Al2Ba2O5 in Immm / ML-DFT (r2SCAN) / conduction-band effective mass 0.5 m0
SnCdHf4SrO11 in Cmcm / ML-DFT (r2SCAN) / estimated E_gap 2.8 eV
melt-quenched amorphous Ta23Ca9.8O67.2 / ML-r2SCAN+rVV10 (remark: a learned potential made the glass) / elastic modulus 84 GPa
amorphous La38Si24Co20Hf18 oxide / ML-DFT (r2SCAN) (remark: a learned potential made the glass) / static dielectric constant ε_0 17
interface of β-AlInxGa1−xO3 (x = 0.5) with β-AlGaO3 (substrate: β-AlGaO3(−201)) / an ML model of a dielectric-dependent hybrid + spin-orbit coupling (remark: this method failed a lab check) / barrier height for holes going from β-AlIn0.5Ga0.5O3 to β-AlGaO3 0.5 eV
HfVN in Pnma, (210) surface / ML-DFT (r2SCAN) / DFT-r2SCAN adsorption energy of atomic hydrogen -1.2 eV
melt-quenched amorphous silicon-oxygen-hydrogen (63 at.% Si, 10 at.% O and 27 at.% H, mass density 2.176 g cm⁻³) / ML-r2SCAN+rVV10 (remark: a learned potential made the glass) / formation energy per atom (E_form) -0.2 eV/atom
Ta3AlO9 in P-6c2 / ML-DFT (r2SCAN) (remark: without LO-TO splitting) / highest-frequency Γ mode without LO–TO splitting 1044 cm⁻¹
P21/c La2Si2O7(001) on Fm-3m LaP(100) / ML-r2SCAN+rVV10 with HSE06 band edges / barrier height for holes going from La2Si2O7 to LaP -3.8 eV
Al4SbN3 in P-43m / ML-r2SCAN+rVV10 / direction-averaged coefficient of linear thermal expansion (CLTE) at 300 K 4 ppm/K
Ni2Fe7Ti9 in Cmmm / ML-DFT (r2SCAN) / ΔE_f -0.2 eV/atom
Nb3Cr4 in R-3m / ML-DFT (r2SCAN) / estimated E_gap 0.0 eV